compound  symmetry  case  method  remark  result
WSe2 monolayer/TiSe2  -  -  ML-r²SCAN+rVV10  -  work of adhesion W_adh for rigid separation 0.3 J/m^2
monoclinic Mg4Ag2Ga5(110) surface  P2/m  -  ML-DFT (r2SCAN)  -  work function Φ 4.1 eV
double perovskite Sr2CuIrO6  -  -  ML-hybrid DFT (HSE06)  -  optical dielectric constant 6.6
Al0.125Ga0.875Sb/In0.8125Al0.1875As0.625Sb0.375 on InP(001)  -  -  ML-HSE06 + spin-orbit coupling  this method failed a lab check  VBO (Al0.125Ga0.875Sb − In0.8125Al0.1875As0.625Sb0.375) 0.3 eV
cubic pyrochlore Bi2Ti2O7  -  Bi vacancy (V_Bi), in the growth limit that most favours this defect  ML-r²SCAN with HSE06 band edges  further charges may be stable  midgap formation energy 0.1 eV
monoclinic BaSb2Al4O12  C2/c  -  ML-DFT (r2SCAN)  -  optical dielectric constant 3.1
amorphous Al67Ba16Ti17 oxide  -  -  ML-DFT (r2SCAN)  a learned potential made the glass  dielectric constant κ (static) 11
Ga2SeS  Pmn21  (120) surface  ML-r²SCAN+rVV10  -  surface formation energy 0.6 J/m^2
Y2Au on AlN(0001)  -  -  ML-r²SCAN with HSE06 band edges  this method failed a lab check  n-SBH 2.5 eV
triclinic SrFeSn2F8  P-1  -  ML-r²SCAN+U  without LO-TO splitting  highest phonon wavenumber at q = 0 (without LO–TO splitting) 454 cm^-1
tetragonal Mg2Cd3Se5  I-4m2  Li-for-Mg substitution (Li_Mg)  ML-r²SCAN+rVV10 with HSE06 band edges  further charges may be stable  (0/−) level relative to the valence band maximum 0.4 eV
La2NiRh2  Cmce  -  ML-DFT (r2SCAN)  -  plasma energy ħω_p 2.4 eV
hexagonal ScTePS2  P63/m  -  ML-r²SCAN+rVV10  without LO-TO splitting  highest phonon wavenumber at q = 0 (without LO–TO splitting) 504 cm^-1
Si0.125Ge0.875/Si0.8125Ge0.1875 on Si0.75Ge0.25(001)  -  -  ML-HSE06 + spin-orbit coupling  this method failed a lab check  VBO (Si0.125Ge0.875 − Si0.8125Ge0.1875) 0.7 eV
monoclinic K3RhSc2O6  C2/m  -  ML-hybrid DFT (HSE06)  -  formation enthalpy -2.3 eV/atom
monoclinic C16H8N6  P21/c  -  ML-r²SCAN+rVV10  -  B0 13 GPa
cubic NiAl32Sb32  P-43m  Sb vacancy (V_Sb)  ML-hybrid DFT (HSE06)  further charges may be stable  (0/−) level relative to the valence band maximum 0.7 eV
LaZn5–Si(110) interface  -  -  ML-r²SCAN with HSE06 band edges  this method failed a lab check  n-SBH 0.5 eV
InAlP (In content 31.25%)/In0.0625Al0.9375As0.9375P0.0625 heterojunction, (001) orientation, at the in-plane lattice constant of AlAs0.875Sb0.125  -  -  ML-HSE06 + spin-orbit coupling  this method failed a lab check  VBO (In0.3125Al0.6875P − In0.0625Al0.9375As0.9375P0.0625) -0.2 eV
LaAl0.25In0.75O3/LaAl0.75In0.25O3 heterojunction, (001) orientation, at the in-plane lattice constant of NdScO3  -  -  an ML model of a dielectric-dependent hybrid + spin-orbit coupling  this method failed a lab check  VBO (LaAl0.25In0.75O3 − LaAl0.75In0.25O3) 0.2 eV
tetragonal Fe5PB  P4/mmm  -  ML-DFT (r2SCAN)  -  modulus of rigidity (G) 90 GPa
tetragonal Ge4SiO4TeSe5  P-4  neutral O vacancy (V_O), O-rich growth conditions  ML-r²SCANh  -  ΔEf 3.6 eV
monoclinic SrMn3O8(001) surface  C2/m  from the bulk band edges  ML-hybrid DFT (HSE06)  -  ionisation energy 4.7 eV
orthorhombic Cu2TeS(110) surface  Pca21  -  ML-DFT (r2SCAN)  -  work function Φ 5.3 eV
amorphous La2O3/Ga2AsP gate stack  -  -  ML-r²SCAN with hybrid band edges  a learned potential made the glass; this method failed a lab check  conduction-edge offset (La2O3 relative to Ga2AsP) 1.5 eV
amorphous Zn55Mo26Sn19 oxide  -  -  ML-r²SCAN+rVV10  a learned potential made the glass  mass per unit volume 5.9 g/cm³
monolayer MoSe2 on Ti2CCl2  -  -  ML-r²SCAN+rVV10 with HSE06 band edges  this method failed a lab check  n-SBH 0.9 eV
a-Se52Bi30Te18  -  -  ML-r²SCAN+rVV10  a learned potential made the glass  Young's modulus E 22 GPa
monoclinic In7GaO12  C2/c  Si-for-Ga substitution (Si_Ga), in the growth limit that most favours this defect  ML-r²SCAN with HSE06 band edges  further charges may be stable  midgap formation energy -0.5 eV
orthorhombic RuAsP  Pmn21  Ge-for-P substitution (Ge_P)  ML-r²SCAN with HSE06 band edges  further charges may be stable  (0/−) level relative to the valence band maximum 0.1 eV
monoclinic Bi3SbS6  Pm  -  ML-hybrid DFT (HSE06)  -  estimated bandgap 1.5 eV
cubic Ag(110)/cubic PbS(100) stack  -  -  ML-r²SCAN+rVV10 with HSE06 band edges  this method failed a lab check  n-SBH -0.2 eV